Task: estimate the ML-HSE06 result for amorphous Sr43Si34Sc15Ti8 oxide (remark: a learned potential made the glass).
Answer: predicted gap with tail states 4.98 eV

Q: What does ML-r²SCAN give for the (100) surface of GaSiP3 (Pnma) (from the bulk band edges)?
A: The ionization potential is 5.17 eV.

Task: estimate the ML-r²SCAN result for YSb on top of GaN(10-10).
Answer: interface energy 0.85 J/m²

Q: What does ML-r2SCAN+rVV10 with HSE06 band edges give for the InP(110) (F-43m)/Pb<sub>2</sub>ZrTiO<sub>6</sub>(110) (I4mm) [perovskite (100)] heterojunction, fit 2?
A: The valence offset (film less substrate) is 1.33 eV.

Q: What does ML-r2SCAN+rVV10 give for La<sub>8</sub>GeSb<sub>3</sub>Te<sub>4</sub> (P-6m2)?
A: The bulk modulus is 59 GPa.

Task: estimate the ML-r²SCAN result for the neutral point defect V<sub>O</sub> in Mg<sub>2</sub>ZnTe<sub>3</sub>O<sub>12</sub> (P-31m) (O-rich).
Answer: formation energy 2.25 eV

Q: What does ML-r2SCAN with HSE06 band edges give for the point defect Ag<sub>Al</sub> in Cu<sub>2</sub>AlBS<sub>4</sub> (I-4) (in the growth that favours it most) (remark: further charges may be stable)?
A: The formation energy with Fermi level in mid gap is 0.40 eV.

Task: estimate the ML-r2SCAN+rVV10 result for Pm-3m BaZrO3(100) on Fm-3m LiF(100) (remark: this method failed a lab check).
Answer: work of separation 1.07 J/m²